These calculated values have been blurred a little, so none is exact

gallium(III) nitride, (Al(Ga) + Ca(Ga)) complex by approximate DFT-HSE06 -> transition level below conduction band (+1/0) 3.32 eV
m-zirconium oxide, (Mg(Zr) + F(i)) complex by approximate DFT-HSE06 (remark: Mg_Zr–F_i(-1) can rearrange into a lower defect; Mg_Zr–F_i can rearrange into a lower defect) -> transition level above valence band (-1/-3) 2.03 eV
aluminium nitride, (B(Al) + V(Al)) complex by approximate DFT-HSE06 (remark: B_Al–v_Al can rearrange into a lower defect; v_Al can rearrange into a lower defect) -> binding energy (positive if they attract) (B_Al(0) + v_Al(+1) → B_Al–v_Al(+1)) 0.55 eV
yttrium oxide fluoride [R-3m], migration of the Pd interstitial, rhombohedral, neutral by approximate DFT-r2SCAN -> migration barrier (within the (0 0 1) plane) 1.21 eV
alpha-aluminium oxide [R-3c], (La(Al) + Zr(Al)) complex by approximate DFT-HSE06 (remark: some electrons of La_Al–Zr_Al(-2) may be the host's own) -> transition level above valence band (-1/-2) 7.92 eV
tungsten disulphide [P6_3/mmc], migration of the N interstitial, bulk 2H, -1 charge state by approximate DFT-HSE06 -> migration barrier (within the (0 0 1) plane) 2.14 eV
low quartz (silicon dioxide), (C(Si) + Zr(Si)) complex by approximate DFT-HSE06 -> transition level below conduction band (0/-1) 1.25 eV
yttrium(III) oxide [Ia-3], migration of the Ti interstitial, bixbyite, +4 charge state by approximate DFT-r2SCAN (remark: r2SCAN's barrier changed by -0.51 eV from the smaller supercell to the larger, so it may not be converged in the cell's size) -> migration barrier (in all three dimensions) 1.92 eV
germanium, (Al(Ge) + N(Ge)) complex by approximate DFT-HSE06 -> binding energy (positive if they attract) (between neutral defects) 1.46 eV
zircon-type hafnium orthosilicate, (B(Si) + H(i)) complex by approximate DFT-HSE06 -> binding energy (positive if they attract) (Fermi level at the conduction band's bottom) -0.87 eV
ferroelectric orthorhombic hafnium dioxide, (F(O) + V(Hf)) complex by approximate DFT-HSE06 (remark: F_O–v_Hf(-5) may not be converged; F_O–v_Hf can rearrange into a lower defect; v_Hf(-4) may not be converged; v_Hf can rearrange into a lower defect) -> binding energy (positive if they attract) (Fermi level at the conduction band's bottom) 0.65 eV
cubic scandium(III) oxide, (Zr(Sc) + H(i)) complex by approximate DFT-HSE06 -> binding energy (positive if they attract) (between neutral defects) 3.74 eV
beta-Si3N4 [P63/m], P on Si's site next to a vacancy of Si by approximate DFT-HSE06 (remark: P_Si–v_Si(-5) may not be converged; P_Si–v_Si can rearrange into a lower defect; v_Si(-4) may not be converged; v_Si can rearrange into a lower defect) -> binding energy (positive if they attract) (P_Si(-1) + v_Si(-4) → P_Si–v_Si(-5)) -0.12 eV
4H-carborundum [P6_3mc], (Mg(Si) + P(C)) complex by approximate DFT-HSE06 -> binding energy (positive if they attract) (Mg_Si(-1) + P_C(+1) → Mg_Si–P_C(0)) 0.98 eV
boron monoarsenide [F-43m], migration of the Pd interstitial, zinc-blende, neutral by approximate DFT-HSE06 -> migration barrier (in all three dimensions) 0.94 eV
anatase TiO2 [I41/amd], Mg on Ti's site next to Nb on Ti's site by approximate DFT-HSE06 -> binding energy (positive if they attract) (Fermi level at mid-gap) 0.65 eV
copper, migration of the H interstitial by approximate DFT-r2SCAN -> migration barrier (in all three dimensions) 0.51 eV
wurtzite ZnO [P63mc], Al on Zn's site next to interstitial H by approximate DFT-HSE06 (remark: at or just beyond a band edge in HSE06) -> transition level above valence band (+2/0) 1.98 eV
elemental silicon, vacancy-mediated C diffusion on the Si sublattice, neutral, unpaired electrons: 2 by approximate DFT-HSE06 (remark: If the spin changes on the way, to 0 unpaired electrons, the barrier in r2SCAN could be as low as 2.46 eV; If the spin changes on the way, to 0 unpaired electrons, the barrier in HSE06 could be as low as 2.37 eV) -> migration barrier (in all three dimensions) 2.96 eV